A fitted model's guesses (not first-principles results).

## Ga2WN4 in P21, #4
ML-HSE06 results
estimated direct gap E_g^dir: 3.49 eV

## melt-quenched amorphous TaTiZrOx (Ta:Ti:Zr = 83:13:4)
ML-r2SCAN+rVV10 results
remark: a learned potential made the glass
mean cationic coordination number ⟨CN⟩: 5.65

## Sc2MgGa in Fm-3m, #225, (110) surface
ML-r²SCAN results
isotropic surface stress f (tensile positive): 1.19 N/m

## PuPtP in P63/mmc, #194
ML-r²SCAN results
Debye temperature from the mean lattice vibrational frequency: 289 K

## Ba8SrNi4 in C2/m, #12
ML-r²SCAN results
C11: 20 GPa

## Ca3Be5As2Pt2 in P-1
ML-r²SCAN results
wavelength of the dip in reflectivity: 498 nm

## GeSi7 in P-43m, Ga on Ge's site
ML-HSE06 results
remark: further charges may be stable
(0/-) defect level below the bottom of the conduction band: 0.89 eV

## NbAgC in Pmc21, #26
ML-r²SCAN results
total DOS at the Fermi energy: 0.294 per eV per atom

## CrRh2Pt in P4/mmm, #123
ML-r²SCAN results
C33: 369 GPa

## Ge10H6CaN4O4 in I41/amd, #141
ML-r2SCAN+rVV10 results
C33: 73 GPa

## Ta2NiSn6 in Cmmm, #65
ML-r²SCAN results
remark: probably metallic, and in good metals electrons carry most of the heat
lower limit of lattice thermal conductivity: 0.626 W/(m·K)

## Y6Mg5Ag in Cmmm
ML-r²SCAN results
minimum unscreened plasma frequency: 2.92 eV